Estimated by a model fitted to DFT

{"formula": "MnIr(101)/Pt2Si(101) interface", "xc": "ML-predicted r2SCAN+rVV10", "interfacial work of separation [J m⁻²]": 3.26}
{"formula": "Pm-3m TmIn3(100) on P63/mmc Zr(0001)", "xc": "ML-predicted r2SCAN+rVV10", "interfacial work of separation [J m⁻²]": 2.97}
{"formula": "TiN(100)/Ge4As2Te7(0001) interface", "xc": "ML-predicted r2SCAN+rVV10", "remark": "this method failed a lab check: work of separation", "interfacial work of separation [J m⁻²]": 0.7}
{"formula": "P6/mmm VB2(10-12) on Fd-3m NdMg2(110)", "xc": "ML-predicted r2SCAN+rVV10", "interfacial work of separation [J m⁻²]": 3.28}
{"formula": "P63/mmc Ti2InN(0001) on F-43m BN(100)", "xc": "ML-predicted r2SCAN+rVV10", "remark": "this method failed a lab check: work of separation", "interfacial work of separation [J m⁻²]": 5.47}
{"formula": "Ti2GaC(0001)/Mg4Ta2O9(0001) interface", "xc": "ML-predicted r2SCAN+rVV10", "remark": "this method failed a lab check: work of separation", "interfacial work of separation [J m⁻²]": 2.49}
{"formula": "Cmcm NbB(010) on Pbcn Mo2C(111)", "xc": "ML-predicted r2SCAN+rVV10", "interfacial work of separation [J m⁻²]": 4.85}
{"formula": "TiB2(0001)/Sr2NI(0001) interface", "xc": "ML-predicted r2SCAN+rVV10", "remark": "this method failed a lab check: work of separation", "interfacial work of separation [J m⁻²]": 0.94}